# Properties predicted by machine learning for possibly hypothetical materials (not simulated directly)

When the Cu(Sn) alloy at 600 K is calculated with ML-r2SCAN, the intergranular segregation free energy is -0.61 eV.

When tantalum diselenide/single-layer tin disulfide is calculated with ML-r2SCAN+rVV10 with HSE06 band edges (remark: this method failed a lab check), the Schottky barrier Φn is 0.65 eV.

When monoclinic MnZn₅FePt₉ (0 1 0) in P2₁/c is calculated with ML-r2SCAN, the workfunction is 4.93 eV.

We ran ML-r2SCAN+rVV10 on strontium(001) on a calcium titanate (100) substrate (remark: this method failed a lab check) and found that its ideal work of separation (W_sep) is 1.35 J m⁻².

We ran ML-DD-RSH-CAM on Er incorporated on the Cd sublattice in tetragonal Cd₃ZnTe₄ in I4̄2m (remark: further charges may be stable; 4f levels left out) and found that its (0/+) donor level above the valence band is 2.04 eV.

When orthorhombic rubidium manganate(VI) in Pnma is calculated with ML-r2SCAN+U+rVV10 and HSE06, the total (electronic + ionic) dielectric constant is 6.8.

We ran ML-r2SCAN on the (010) surface of Fe2CoAl in Immm and found that its E_surf is 2.28 J m⁻².

When orthorhombic LiCuSnTe₂ in Pnma is calculated with ML-r2SCAN+rVV10, the r2SCAN-BTE orientationally averaged lattice thermal conductivity at room temperature in the isotopically pure limit is 0.64 W/(m·K).

When trigonal GaTiN in P3m1 is calculated with ML-r2SCAN, the E_f is -1.15 eV/atom.

When I-42m Cu2ZnGeS4(110) on Pnna BiNbO4(010) is calculated with ML-r2SCAN+rVV10 (remark: this method failed a lab check), the separation work is 0.53 J m⁻².

We ran an ML model of the study of adsorption in HSE06+D4 (starting from r2SCAN's structures) on the (001) surface of Nb4Mn7Al10 in Pcca and found that its E_ads of OH (HSE06+D4) is -1.45 eV.

We ran ML-HSE06 on Cd2Si2As3P in C2 and found that its predicted energy band gap is 1.69 eV.